# Values estimated by a neural network for known or invented materials (not first-principles results)

At the ML-r2SCAN+rVV10 level, the ThIr₅(10-10)/TiSi₂(010) [Fddd] interface, lattice match 2 (remark: this method failed a lab check) shows an ideal work of separation of 4.46 J/m^2.
According to ML-r2SCAN+rVV10, the LaGaO₃(110)/CdTe(110) interface (remark: this method failed a lab check) has an ideal work of separation of 0.54 J/m^2.
At the ML-r2SCAN+rVV10 level, the WSi₂(110)/rhombohedral LaAlO₃(11-20) interface (remark: this method failed a lab check) shows an ideal work of separation of 1.47 J/m^2.
At the ML-r2SCAN+rVV10 level, the tetragonal BaTiO₃(110)/Sb₂Se₃(100) interface (remark: this method failed a lab check) shows an ideal work of separation of 0.45 J/m^2.